Q: What does ML-r2SCAN and HSE06 give for La2CuTcO6 (lanthanum copper technetium oxide) in I4/m?
A: The static dielectric constant ε_0 is 26.9.

Task: estimate the ML-r2SCAN and r2SCAN+rVV10 result for Nb2SbS10 in P21212.
Answer: static dielectric constant ε_0 6.8

Task: estimate the ML-r2SCAN and HSE06 result for Sr2Mn(OH)6 in P21/c.
Answer: static dielectric constant ε_0 13.0

Task: estimate the ML-r2SCAN+U, with HSE06's ε∞ result for Bi2WO6 (bismuth tungsten oxide) in P2/c.
Answer: static dielectric constant ε_0 50.4

Task: estimate the ML-r2SCAN meta-GGA result for Ba4RhIr2O10 (barium rhodium iridium oxide) in Cmc21.
Answer: static dielectric constant ε_0 23.0

Task: estimate the ML-r2SCAN and r2SCAN+rVV10 result for CdGaAsSe in P3m1.
Answer: static dielectric constant ε_0 12.4

Task: estimate the ML-r2SCAN meta-GGA result for K3Ca2C6O6N6F in P63/m.
Answer: static dielectric constant ε_0 7.0

Task: estimate the ML-r2SCAN meta-GGA result for Ni3(BO3)(OH)3 in P-1.
Answer: static dielectric constant ε_0 7.1

Q: What does ML-r2SCAN meta-GGA give for CsK7Ca4F16 in P-1?
A: The static dielectric constant ε_0 is 7.2.

Task: estimate the ML-r2SCAN meta-GGA result for Zn2Sn2As3P in C2.
Answer: static dielectric constant ε_0 15.1

Q: What does ML-r2SCAN meta-GGA give for Sr3(BO3)P in P63/mmc?
A: The static dielectric constant ε_0 is 11.6.

Q: What does ML-r2SCANh give for Sr6Y2La4O15 (strontium yttrium lanthanum oxide) in C2?
A: The static dielectric constant ε_0 is 18.3.

Task: estimate the ML-r2SCAN meta-GGA result for ordered Ba0.25Sr0.75O in Pm-3m.
Answer: static dielectric constant ε_0 31.9

Q: What does ML-r2SCAN+U and HSE06 give for Ca2Mn2BeTc4As3O12 in P21?
A: The static dielectric constant ε_0 is 15.0.

Task: estimate the ML-r2SCAN+U and PBEsol+U result for Cd5Ir2O10 in Cc.
Answer: static dielectric constant ε_0 27.2

Task: estimate the ML-r2SCAN meta-GGA result for Na7TaO6 (sodium tantalum oxide) in R3.
Answer: static dielectric constant ε_0 8.5

Q: What does ML-r2SCAN meta-GGA give for LaAuO2 (lanthanum gold oxide) in R-3m?
A: The static dielectric constant ε_0 is 12.6.

Task: estimate the ML-HSEsol result for Al2GaB3Sb6 in F-43m.
Answer: static dielectric constant ε_0 12.8

Task: estimate the ML-r2SCAN meta-GGA result for Ag2SiF6 in P21/c.
Answer: static dielectric constant ε_0 5.79

Q: What does ML-r2SCAN meta-GGA give for Ag2C3N3O6 in P63mc?
A: The static dielectric constant ε_0 is 7.1.

Task: estimate the ML-r2SCANh result for SrNb2O6 in C2221.
Answer: static dielectric constant ε_0 43.2

Task: estimate the ML-r2SCAN+U and HSE06 result for HfVO4 in I41md.
Answer: static dielectric constant ε_0 117

Q: What does ML-r2SCAN+U and HSE06 give for Sr2MnGe2O8 in C2/m?
A: The static dielectric constant ε_0 is 10.1.

Task: estimate the ML-r2SCANh result for Ra(ClO3)2 in C2/c.
Answer: static dielectric constant ε_0 6.39